compound & symmetry & system & functional & remark & result \\
\hline
MnBa2O4 & Cmce & - & ML-r²SCAN & - & bulk modulus B_0 102 GPa \\
La2Cu2Zn & Immm & (112) surface & ML-r²SCAN & - & work function φ 3.0 eV \\
La4Hf6FePbO20 & Cmcm & - & ML-r²SCAN & without LO-TO splitting & ω_max(Γ) 779 cm^-1 \\
rhombohedral W2BaCs2O8 & R-3m & - & ML-r²SCAN & - & modulus of elasticity in shear 12 GPa \\
HfN (100)–1L-WSSe (Se side down) interface & - & - & ML-r2SCAN+rVV10 with HSE06 band edges & this method failed a lab check & n-type SBH 0.4 eV \\
cubic LaH2 (110)/cubic ZnS (110) interface & - & - & ML-r2SCAN+rVV10 & this method failed a lab check & ideal work of separation (W_sep) 1.4 J/m2 \\
orthorhombic PdGeSb & Pbca & (001) surface plane & an ML model of the study of adsorption in HSE06 (starting from r2SCAN's structures) & - & E_ads(H) from HSE06 0.0 eV \\
hexagonal Sn5Si6 & P63/mcm & (10-12) surface plane & ML-RPBE & - & RPBE-calculated hydrogen adsorption energy ΔE_H* -0.4 eV \\
amorphous Si–Sr–O–N (27.5 at.% Si, 10.7 at.% Sr, 54.4 at.% O and 7.4 at.% N) & - & - & ML-r2SCAN+rVV10 & a learned potential made the glass & mass density 3.1 g/cm³ \\
amorphous GeSbTeSe (atomic ratio Ge:Sb:Te:Se = 29:7:20:44) & - & - & ML-r2SCAN with HSE06's shift & a learned potential made the glass; this method failed a lab check & estimated E_g (Tauc) 1.0 eV \\
monoclinic TaLuO4 & P2/c & - & ML-r²SCAN & - & ion-clamped dielectric constant (r²SCAN) 4.4 \\
monoclinic SrAgCsBr4 & P21/m & - & ML-r2SCAN+rVV10 & - & formation energy per atom -1.7 eV per atom \\
NbS2–1L-PdSe2 interface & - & - & ML-r2SCAN+rVV10 & - & work of adhesion W_adh for rigid separation 0.3 J/m2 \\
amorphous Al73Hf27 oxynitride with 19% N & - & - & ML-r2SCAN+rVV10 & a learned potential made the glass & mass density 5.3 g/cm³ \\
Pd (111)–1L-α-In2Se3 (tetrahedral In down) interface & - & - & ML-r2SCAN+rVV10 with HSE06 band edges & this method failed a lab check & n-type SBH 0.6 eV \\
amorphous Zr–Si–W–Y–O (19.7 at.% Zr, 7.1 at.% Si, 3.9 at.% W, 1.6 at.% Y and 67.7 at.% O) & - & - & ML-r2SCAN+rVV10 & a learned potential made the glass & formation energy -3.3 eV per atom \\
Sr (111) coating on Ti-terminated PbTiO3 (100) & - & - & ML-r2SCAN+rVV10 with HSE06 band edges & - & n-type SBH 0.2 eV \\
In0.6875Ga0.3125As/GaAs0.0625Sb0.9375 on In0.5Al0.5As(001) & - & - & ML-HSE06 with spin–orbit coupling & this method failed a lab check & VBM of the first layer relative to the second layer -0.7 eV \\
rhombohedral Ti2NaSbO6 & R3 & - & ML-r2SCAN+U & - & estimated band gap 2.5 eV \\
a-Ga2Zr2O7/1L-WS2 stack & - & - & ML-r2SCAN with hybrid band edges & a learned potential made the glass; this method failed a lab check & electron tunneling barrier 1.1 eV \\
amorphous Si–Ga–O (20.5 at.% Si, 15.4 at.% Ga and 64.1 at.% O) & - & - & ML-r2SCAN+rVV10 & a learned potential made the glass & elastic modulus (E) 66 GPa \\
GaAs1−xPx (x = 0.8125)/Al0.5Ga0.5As0.0625P0.9375 heterojunction (substrate: GaP(001)) & - & - & ML-HSE06 with spin–orbit coupling & this method failed a lab check & CBM of the second layer relative to the first layer -0.3 eV \\
CsGd2Ag3Te5 & Cmcm & - & ML-r2SCAN+rVV10 & - & hole effective mass m_h* 0.4 m_e \\
tetragonal GaO4N & I-4 & (100) surface plane & ML-r2SCAN+rVV10 & - & ionization energy 8.5 eV \\